Approximate values: calculated results with some random noise added.

For Co migration by the interstitial mechanism in Si2N2O (Cmc21, orthorhombic, charge 0, unpaired electrons: 1), the upper-bound estimate of the (1 0 0) in-plane migration energy barrier at the approximate DFT (r2SCAN) level of theory is 2.25 eV.
Next is Ag diffusing interstitially in orthorhombic HfO2 (Pca21, polar orthorhombic, q = 0, unpaired electrons: 1), where approximate DFT (r2SCAN) puts the three-dimensional diffusion barrier (upper limit) at 2.3 eV.
For the three-dimensional diffusion barrier (upper limit) of F migration by the interstitial mechanism in NiSi (Pnma, orthorhombic), approximate DFT (r2SCAN) yields about 1.1 eV.
For W diffusing interstitially in tetragonal GeO2 (P42/mnm, rutile, q = +6) (remark: r2SCAN's barrier changed by -0.87 eV from the smaller supercell to the larger, so it may not be converged in the cell's size; In r2SCAN a form with the displaced host atom further from the guest, or the host further rearranged, lies up to 0.9 eV below the lowest compact form), the three-dimensional diffusion barrier (upper limit) at the approximate DFT (r2SCAN) level of theory is about 1.6 eV.
With exchange and correlation described by approximate DFT (r2SCAN), the three-dimensional diffusion barrier (upper limit) for Ge diffusing interstitially in tetragonal ZrSiO4 (I41/amd, zircon-type, q = 0) is 0.97 eV.
The approximate DFT (r2SCAN) functional places the three-dimensional diffusion barrier (upper limit) for As migration by the interstitial mechanism in Ga2O3 (C2/m, β-phase, charge +5) (remark: r2SCAN's barrier changed by +0.31 eV from the smaller supercell to the larger, so it may not be converged in the cell's size; In r2SCAN a form with the displaced host atom further from the guest, or the host further rearranged, lies up to 0.4 eV below the lowest compact form) at about 2.3 eV.
The value we adopt for the approximate DFT (r2SCAN) three-dimensional diffusion barrier (upper limit) of S diffusing interstitially in rhombohedral YOF (R-3m, rhombohedral, q = +2) (remark: In r2SCAN a form with the displaced host atom further from the guest, or the host further rearranged, lies up to 0.6 eV below the lowest compact form; In r2SCAN the search met a form with two or more host atoms on other elements' sites, 2.3 eV under the path's top) is about 2.47 eV.
Using approximate DFT (r2SCAN), we find that the upper-bound estimate of the (1 0 0) in-plane migration energy barrier for Sn diffusing interstitially in monoclinic Al2O3 (C2/m, θ-phase, q = +4) (remark: r2SCAN's barrier changed by +0.51 eV from the smaller supercell to the larger, so it may not be converged in the cell's size; In r2SCAN a form with the displaced host atom further from the guest, or the host further rearranged, lies up to 0.4 eV below the lowest compact form; The r2SCAN search in 100 sites also met a path whose top is at only about 1.6 eV) is 2.57 eV.
